Surrogate-model predictions

Mo₃B₂(100)/HfSiO₄(100) interface; ML-estimated r²SCAN+rVV10 (remark: this method failed a lab check: work of separation); ideal work of separation (W_sep): 1.9 J m⁻²